Surrogate-model predictions

{"formula": "MoO2 (100) [P21/c]/Mg (0001) [P63/mmc] junction", "xc": "ML-predicted r2SCAN+rVV10", "work of separation [J/m2]": 1.9}